Formula & Space group & Theory & Remark & Predicted band gap E$_g$ [eV] \\
\hline
B6 Ga5 O18 Sc1 & Pnma, No. 62 & ML-evGW0 & - & 7.96 \\
F6 In3 Tb1 & R3, No. 146 & ML-DFT-HSE06 & 4f levels left out & 3.10 \\
Au1 Fr1 S1 & Cmcm, No. 63 & ML-DFT-HSE06 & - & 2.75 \\
Ba2 Co1 O8 V2 & P2$_1$/c, No. 14 & ML-DFT-HSE06 & - & 4.02 \\
Se6 Sn2 Zr1 & P2$_1$/m, No. 11 & ML-DFT-HSE06 & - & 0.49 \\
Cd1 Se3 Zn2 & Pbca, No. 61 & ML-DD-RSH-CAM with spin-orbit coupling & - & 2.55 \\
Br1 Gd3 O4 & Cmcm, No. 63 & ML-G0W0 with spin-orbit coupling & - & 5.97 \\
F1 Sb5 Y6 & C2/m, No. 12 & ML-DFT-HSE06 & - & 0.00 \\